According to ML-r2SCAN, a-(SiO2)0.824(La2O3)0.124(Y2O3)0.053 (remark: a learned potential made the glass) has a predicted gap with tail states of 4.56 eV.